Estimates for ideal, clean interfaces

crystal	theory	remark	work of separation [J/m²]
Fm-3m Rh2P (100) on top of Fd-3m YNi2 (100)	ML-estimated r²SCAN+rVV10	-	3.9
Pm-3m YbIn (110) on top of P63/mmc TlInS2 (10-12)	ML-estimated r²SCAN+rVV10	this method failed a lab check: work of separation	1.3
P6422 TaSi2(0001) on Pmmn Cu3Sn(100)	ML-estimated r²SCAN+rVV10	-	2.9
P21/m V2O5 (001) on top of Fm-3m SrS (100)	ML-estimated r²SCAN+rVV10	-	0.5
I41md TaP (103) on top of I-43d Sc4C3 (110)	ML-estimated r²SCAN+rVV10	this method failed a lab check: work of separation	2.3
P6/mmm YCo5 (0001) on top of P6/mmm TaB2 (0001)	ML-estimated r²SCAN+rVV10	-	5.1
Pd (111) coating on berlinite-type GaPO4 (01−12)	ML-estimated r²SCAN+rVV10	this method failed a lab check: a work of adhesion's change between two substrates	1
Cmcm ZrSi2(001) on P4/mmm FePd(101)	ML-estimated r²SCAN+rVV10	-	3.2
Pm-3n V3Sb(111) on P63/mmc Be(0001)	ML-estimated r²SCAN+rVV10	-	3.6
Fm-3m HfC(100) on Pnma Co2Si(100)	ML-estimated r²SCAN+rVV10	-	4.1
R32 Ni3S2 (10-11) on top of Pm-3m BaNbO3 (100)	ML-estimated r²SCAN+rVV10	-	1.9
P6/mmm YbSi2 (10-11) on top of Pm-3m MgAu (110)	ML-estimated r²SCAN+rVV10	-	1.5